Estimated by a model fitted to DFT

When P63/mmc Re(10-10) on Pm-3m YbHg(100) is calculated with ML-r²SCAN+rVV10, the ideal work of separation is 2.86 J m⁻².
When a NbSb₂ (001)/Ti₅Si₃ (101̄0) stack is calculated with ML-r²SCAN+rVV10, the ideal work of separation is 3.31 J m⁻².
When a LaS (100)/CoSn₂ (101) stack is calculated with ML-r²SCAN+rVV10, the ideal work of separation is 1.38 J m⁻².
We ran ML-r²SCAN+rVV10 on a Hf₃Ge₂ (100)/cubic ZnS (110) stack (remark: this method failed a lab check: work of separation) and found that its ideal work of separation is 1.93 J m⁻².
When CuZn(110) on W-ended WC(0001) (tungsten carbide structure) is calculated with ML-r²SCAN+rVV10 (remark: this method has passed no lab check, and failed one on pairs that react), the ideal work of separation is 3.91 J m⁻².
We ran ML-r²SCAN+rVV10 on a TiRu (100)/SrHCl (001) stack (remark: this method failed a lab check: work of separation) and found that its ideal work of separation is 0.81 J m⁻².
When a Ni₃Sn₄ (100)/Co₂MnAl (100) stack is calculated with ML-r²SCAN+rVV10, the ideal work of separation is 3.57 J m⁻².
We ran ML-r²SCAN+rVV10 on Im-3m Mo(100) on I41/amd Sn(110) and found that its ideal work of separation is 3.79 J m⁻².
We ran ML-r²SCAN+rVV10 on Ta₂C (011̄2) with a Sr (111) overlayer (remark: this method has passed no lab check, and failed one on pairs that react) and found that its ideal work of separation is 2.01 J m⁻².
When an YbIn (110)/Na₃Sb (101̄0) stack is calculated with ML-r²SCAN+rVV10 (remark: this method failed a lab check: work of separation), the ideal work of separation is 0.65 J m⁻².
We ran ML-r²SCAN+rVV10 on Pm-3m ScAl3(110) on Pbcm TlF(100) (remark: this method failed a lab check: work of separation) and found that its ideal work of separation is 0.73 J m⁻².
When a Nb₃Se₄ (101̄0)/RbBr (100) stack is calculated with ML-r²SCAN+rVV10 (remark: this method failed a lab check: work of separation), the ideal work of separation is 0.46 J m⁻².